* orthorhombic BaEr2CoO5 (Immm), V_{O}^{0}, μ_O at the O-rich limit: ML-r2SCAN+U formation energy 5.7 eV
* monoclinic Gd3Si3O10F (P21/c): ML-r2SCAN meta-GGA conduction-band effective mass 37 m_e
* tetragonal HfNbSi2As2 (P4mm): ML-r2SCAN meta-GGA E_form -0.7 eV atom⁻¹
* orthorhombic Mo4Zr4N5 (Pmm2): ML-r2SCAN meta-GGA bulk modulus B_0 271 GPa
* P-6m2 MoP(0001) on Pa-3 ZnSe2(100): ML-r2SCAN+rVV10 with HSE06 band edges (remark: this method failed a lab check) Schottky barrier to the conduction band 1.3 eV
* orthorhombic Ru3GaAs2 (P212121): ML-r2SCAN+rVV10 modulus of elasticity in shear 75 GPa
* CdGeAsP (I212121), In on Cd's site: ML-r2SCAN with HSE06 band edges (remark: further charges may be stable) transition level ε(+/0) measured from the VBM 1.1 eV
* triclinic LuTlCdCO6 (P-1): ML-r2SCANh static dielectric constant κ 14
* orthorhombic CaZnGeO4 (Pnma): ML-HSE06 hybrid DFT clamped-ion dielectric permittivity ε(∞) 3.1
* TiN(100) contact to brucite-type ZnO2H2(0001), lattice match 2: ML-r2SCAN+rVV10 with HSE06 band edges (remark: this method failed a lab check) Schottky barrier to the conduction band 0.9 eV
* Cs3Si2Br9 (P63/mmc), (10-11) surface, from the bulk band edges: ML-r2SCAN+rVV10 ionisation energy 5.7 eV
* Ga/SiGe(001): ML-r2SCAN meta-GGA areal energy density of the interface 0.7 J/m2
* tetragonal NaBaAgSiO4 (P-421m): ML-r2SCAN meta-GGA modulus of elasticity in shear 34 GPa
* rhombohedral ordered Al0.5Ga0.5F3(0001) surface (R-3): ML-r2SCAN meta-GGA specific surface energy 1.2 J/m2
* BaMg2Bi2(0001)/cubic C(100) interface: ML-r2SCAN+rVV10 with HSE06 band edges E_v(BaMg2Bi2) - E_v(C) 1.0 eV
* MgZn (P63/mmc): ML-PBEsol + SOC room-temperature resistivity 10 μΩ cm